orthorhombic Cs$_2$NaCoF$_6$ (Immm) | ML-r2SCAN+U | lattice vibrational free energy at 50 K: 38.3 meV/atom
Sr3Pd3Ni2 (P4/mmm) | ML-r2SCAN meta-GGA | bulk resistivity × electron mean free path: 34.6 ×10⁻¹⁶ Ω m²
orthorhombic ScAgPd$_2$ (Pnma) | ML-r2SCAN meta-GGA | color coordinate L*: 77.7
V3O6(AsO4) (P-4m2) | ML-r2SCAN+SOC | spin splitting of the valence band: 0.01 meV
Ge9H8Y2O7 (Fdd2) | ML-r2SCAN+rVV10 shifted to the HSE06 gap | birefringence at 589 nm: 0.129
CaCd (P-3m1) | ML-r2SCAN meta-GGA | imaginary part of the interband dielectric function at 1 eV: 16.6
monoclinic Ca$_2$CdNi$_4$BiTe$_2$O$_{17}$ (Cm) | ML-r2SCAN meta-GGA | Weiss temperature θ$_W$: 151 K
monoclinic Y$_3$Ga$_4$Tc$_2$Ni$_2$ (Cm) | ML-r2SCAN meta-GGA | ρλ along the worst axis: 35.7 ×10⁻¹⁶ Ω m²
tetragonal CaV$_{15}$Zn$_3$In$_4$B$_6$ (I4/mmm) | ML-r2SCAN meta-GGA | magnon bandwidth W: 295 meV
monoclinic C$_5$H$_{13}$BrN$_2$Te$_2$S (P2$_1$/m) | ML-HSE06 hybrid DFT | estimated E$_g$ (with SOC): 2.67 eV
triclinic CsKMo$_3$O$_{10}$ (P-1) | ML-r2SCAN meta-GGA | polaron-renormalised hole mass: 18.0 m₀
trigonal Mn$_2$Ga$_7$ (P-31m) | ML-r2SCAN meta-GGA | plasmonic figure of merit −ε′/ε″ at 633 nm: 0.05
triclinic RbLaYCdInF$_7$ (P-1) | ML-r2SCAN shifted to the HSE06 gap | ideal solar conversion efficiency of a 0.5 micron thick PV cell without phonon-assisted absorption: 9.9 %
monoclinic VNi$_4$Si (C2/m) | ML-r2SCAN meta-GGA | elastic stiffness constant C$_{33}$: 364 GPa
orthorhombic MgGe(PO$_4$)$_2$ (I222) | ML-r2SCAN meta-GGA | n: 1.594
orthorhombic Tl$_2$SiTe$_3$(001) surface (Pnma), from the bulk band edges | ML-r2SCAN meta-GGA | electron affinity: 3.67 eV